According to ML-r2SCAN meta-GGA, hexagonal GaFe6Ge in No. 187 has an Im(ε) at 633 nm of 23.
At the ML-r2SCAN+rVV10 level, trigonal InHgSeCl in No. 156 shows a mass density of 6.2 g/cc.
At the ML-r2SCAN meta-GGA level, tetragonal MgRh9Ta2 in No. 123 shows a 650 nm reflectance of 62 %.
According to ML-GW (G0W0@r2SCAN), orthorhombic Ga2YLaO6 in No. 26 has an estimated smallest same-k valence-to-conduction gap with SOC of 6.1 eV.
According to ML-r2SCAN meta-GGA, trigonal CrInNiBr6 in No. 149 (calculated at 300 K) has a median relaxation time τ of the heat carriers of 6 ps.
At the ML-vdW-DF3-opt2 level, Fe8Sb3S3 in C2221 shows a volume per atom of 15 Å^3/atom.
At the ML-r2SCAN meta-GGA level, tetragonal Rh4Ga2Hf2C in No. 139 shows an interband ε_2 at 3 eV of 18.
According to ML-r2SCAN+rVV10, rhombohedral ZnSrSe2 in No. 166 has a first-order pressure coefficient of the electronic gap of 13 meV/GPa.